- amorphous Si74Mg26 oxynitride with 76% N: ML-r2SCAN (remark: a learned potential made the glass) dielectric constant κ (static) 9.1
- amorphous In67Ge21Zn12 oxide: ML-r2SCAN (remark: a learned potential made the glass) dielectric constant κ (static) 14.4
- amorphous Sb84Zr13In3 oxide: ML-r2SCAN (remark: a learned potential made the glass) dielectric constant κ (static) 15.7
- amorphous Ta21Si28Se51: ML-r2SCAN (remark: a learned potential made the glass) dielectric constant κ (static) 11.2
- (ZrO2)0.548(Al2O3)0.19(SiO2)0.19(TiO2)0.071 glass: ML-r2SCAN (remark: a learned potential made the glass) dielectric constant κ (static) 14.4
- amorphous Sr45Si42Hf13 oxide: ML-r2SCAN (remark: a learned potential made the glass) dielectric constant κ (static) 10.1
- (Y2O3)0.295(Nb2O5)0.256(ZrO2)0.341(TiO2)0.109 glass: ML-r2SCAN (remark: a learned potential made the glass) dielectric constant κ (static) 22.3
- (Al2O3)0.532(Li2O)0.303(SiO2)0.165 glass: ML-r2SCAN (remark: a learned potential made the glass) dielectric constant κ (static) 7.6
- (Y2O3)0.7(Nb2O5)0.25(La2O3)0.05 glass: ML-r2SCAN (remark: a learned potential made the glass) dielectric constant κ (static) 20.9
- (Ta2O5)0.667(TeO2)0.217(HfO2)0.117 glass: ML-r2SCAN (remark: a learned potential made the glass) dielectric constant κ (static) 19.1
- Pb19Sb38S43 glass (at.%): ML-r2SCAN (remark: a learned potential made the glass) dielectric constant κ (static) 29.6
- (ZrO2)0.93(Ta2O5)0.07 glass: ML-r2SCAN (remark: a learned potential made the glass) dielectric constant κ (static) 23.8
- (In2O3)0.673(Ga2O3)0.196(SnO2)0.131 glass: ML-r2SCAN (remark: a learned potential made the glass) dielectric constant κ (static) 15.3
- amorphous Al51Se18Bi17Si14 oxide: ML-r2SCAN (remark: a learned potential made the glass) dielectric constant κ (static) 9.9
- Al11Sb7Se82 glass (at.%): ML-r2SCAN (remark: a learned potential made the glass) dielectric constant κ (static) 11.1
- Si0.65Al0.35O0.594N0.821 glass: ML-r2SCAN (remark: a learned potential made the glass) dielectric constant κ (static) 8.1
- (ZrO2)0.67(ZnO)0.21(SiO2)0.12 glass: ML-r2SCAN (remark: a learned potential made the glass) dielectric constant κ (static) 19.4
- (TiO2)0.857(La2O3)0.12(Ta2O5)0.023 glass: ML-r2SCAN (remark: a learned potential made the glass) dielectric constant κ (static) 29.3
- Ge31Te28Se41 glass (at.%): ML-r2SCAN (remark: a learned potential made the glass) dielectric constant κ (static) 13.7
- amorphous Al41Lu36Sc12Hf11 oxide: ML-r2SCAN (remark: a learned potential made the glass) dielectric constant κ (static) 13.3
- Si48H41B11 glass (ρ = 2.175 g/cm³): ML-r2SCAN (remark: a learned potential made the glass) dielectric constant κ (static) 13.8
- Si15Te72S13 glass (at.%): ML-r2SCAN (remark: a learned potential made the glass) dielectric constant κ (static) 22.1
- amorphous Zn66Ga18In16 oxide: ML-r2SCAN (remark: a learned potential made the glass) dielectric constant κ (static) 13.0
- amorphous Zn80Co14In6 oxide: ML-r2SCAN (remark: a learned potential made the glass) dielectric constant κ (static) 12.9